Within ML-r2SCAN+rVV10, a-S$_{44}$Te$_{36}$Ga$_{20}$ (remark: a learned potential made the glass) is found to have a Young's modulus of 25.4 GPa.

Within ML-r2SCAN with HSE06 band edges, K on Ba's site in BaMg5As4 (P-3m1) (remark: further charges may be stable) is found to have a transition level above valence band (+1/0) of 0.01 eV.

Within ML-r2SCAN, RhSb$_5$ (Immm) is found to have a shear modulus of 43.7 GPa.

Within ML-r2SCAN, Li3Al3Ag4As12 (P-1) (remark: without LO-TO splitting) is found to have a highest zone-center phonon frequency of 354 cm-1.